- monoclinic Na₄RbReO₆ (C2/m): ML-r2SCAN r²SCAN energy gap without spin-orbit interaction 2.7 eV
- tetragonal La₆Ga₅B₉O₃₀ (P4̄2m): ML-r2SCAN r²SCAN energy gap without spin-orbit interaction 4.9 eV
- Sr6Mg3Si6H2O22 (P63/mmc): ML-r2SCAN r²SCAN energy gap without spin-orbit interaction 5.0 eV
- trigonal Cs₃BiP₂O₈ (P3̄m1): ML-r2SCAN r²SCAN energy gap without spin-orbit interaction 4.1 eV
- MgP4O11 (Cmce): ML-r2SCAN r²SCAN energy gap without spin-orbit interaction 6.3 eV
- AuNS2Cl4 (Pnma): ML-r2SCAN r²SCAN energy gap without spin-orbit interaction 1.7 eV
- orthorhombic Y₂MoTe₃O₁₂ (Pnma): ML-r2SCAN r²SCAN energy gap without spin-orbit interaction 3.3 eV
- monoclinic Tl₃InTe₂Se₁₂ (P2): ML-r2SCAN r²SCAN energy gap without spin-orbit interaction 0.8 eV
- monoclinic CsPHS₃ (C2/m): ML-r2SCAN r²SCAN energy gap without spin-orbit interaction 2.5 eV
- triclinic Cs₂Bi₃O(PO₄)₃ (P1̄): ML-r2SCAN r²SCAN energy gap without spin-orbit interaction 4.1 eV
- monoclinic Cs₂PaF₇ (C2/c): ML-r2SCAN r²SCAN energy gap without spin-orbit interaction 4.6 eV
- monoclinic AcHF₂ (P2/c): ML-r2SCAN r²SCAN energy gap without spin-orbit interaction 5.2 eV
- tetragonal NaBiO₂ (P4/nmm): ML-r2SCAN r²SCAN energy gap without spin-orbit interaction 1.1 eV
- monoclinic Ge₁₃H₈Cu₂Cs₂O₅ (C2/c): ML-r2SCAN r²SCAN energy gap without spin-orbit interaction 1.6 eV
- triclinic BaSr₂Ga₁₂S₂₁ (P1): ML-r2SCAN r²SCAN energy gap without spin-orbit interaction 3.0 eV
- La2SiSnSe6 (P-1): ML-r2SCAN r²SCAN energy gap without spin-orbit interaction 1.6 eV
- monoclinic Cs₂MgO₂ (C2/m): ML-r2SCAN r²SCAN energy gap without spin-orbit interaction 2.9 eV
- monoclinic zirconium(IV) fluoride (ZrF₄) (P2₁/c): ML-r2SCAN r²SCAN energy gap without spin-orbit interaction 6.2 eV
- orthorhombic CdSrZnO₃ (Cmcm): ML-r2SCAN r²SCAN energy gap without spin-orbit interaction 1.4 eV
- NaLi2LaBr6 (R3): ML-r2SCAN r²SCAN energy gap without spin-orbit interaction 4.4 eV
- hexagonal AuGaO₂ (P6₃/mmc): ML-r2SCAN r²SCAN energy gap without spin-orbit interaction 0.3 eV
- monoclinic RbTlO (C2/m): ML-r2SCAN r²SCAN energy gap without spin-orbit interaction 1.6 eV
- trigonal CsPbGdCl₆ (P312): ML-r2SCAN r²SCAN energy gap without spin-orbit interaction 4.0 eV
- Rb3SnH5 (P4/mbm): ML-r2SCAN r²SCAN energy gap without spin-orbit interaction 2.3 eV
- monoclinic Na₅SnAs₃ (P2₁/c): ML-r2SCAN r²SCAN energy gap without spin-orbit interaction 1.0 eV
- KNa2BSe3 (P21/m): ML-r2SCAN r²SCAN energy gap without spin-orbit interaction 2.4 eV
- monoclinic UAsH₁₅C₉Br₂O₁₁ (P2₁/c): ML-r2SCAN r²SCAN energy gap without spin-orbit interaction 1.9 eV
- monoclinic Cs₃CaSi₂Pb₂ (Pm): ML-r2SCAN r²SCAN energy gap without spin-orbit interaction 0.5 eV
- triclinic C₁₄H₁₆MgN₂O₁₂ (P1̄): ML-r2SCAN r²SCAN energy gap without spin-orbit interaction 2.8 eV
- monoclinic Ba₄Ca₃Mg₂Sn₃S₁₂ (P2/m): ML-r2SCAN r²SCAN energy gap without spin-orbit interaction 1.4 eV
- monoclinic Ba₃InN₃ (P2₁/c): ML-r2SCAN r²SCAN energy gap without spin-orbit interaction 1.6 eV
- tetragonal YMgPO (P4/nmm): ML-r2SCAN r²SCAN energy gap without spin-orbit interaction 1.7 eV